Approximate values from a learned model for known or invented materials (not first-principles results).

Crystal, Symmetry, Method, Result
SrNiGe2O6, C2/c, ML-HSE06, electronic permittivity 3.35
ZnThF6, R-3m, "ML-HSE06, on the structure from r²SCAN", electronic permittivity in HSE06 2.39
Sr3La3Ag3GeSe6S7, "R3, rhombohedral", ML-HSE06, electronic permittivity 6.78
C13H15BrNO5Re, "P-1, triclinic", ML-r²SCAN, electronic permittivity by r2SCAN 2.93
CuZn2TeO6, "Ibca, orthorhombic", ML-HSE06, electronic permittivity 4.01
WSn(PO4)2, "P2_1/m, monoclinic", ML-HSE06, electronic permittivity 3.44
ZnGaAsTe, "R3m, rhombohedral", ML-HSEsol, electronic permittivity 9.4
Mn2HgGeS4, I-42m, ML-HSE06, electronic permittivity 6.77
Sr4CrTaO8, Cmmm, ML-HSE06, electronic permittivity 3.92
RbCaBiO3, "P2_13, cubic", ML-r²SCAN, electronic permittivity by r2SCAN 3.24
Mg3Te4O11, "P-1, triclinic", ML-r²SCAN, electronic permittivity 3.87
LiBaPO4, P31c, ML-r²SCAN, electronic permittivity 2.71
Mg(OH)Cl (magnesium hydroxychloride), "P6_3mc, hexagonal", ML-r²SCAN, electronic permittivity 2.67
Ca23CdSb8(GaO3)8, "P3, trigonal", ML-r²SCAN, electronic permittivity by r2SCAN 6.38
Cs4K3Rb3Cd2Pt3Se12, Imm2, ML-r²SCAN, electronic permittivity by r2SCAN 5.01
RbLaO2, "R-3m, rhombohedral", ML-r²SCAN, electronic permittivity 3.55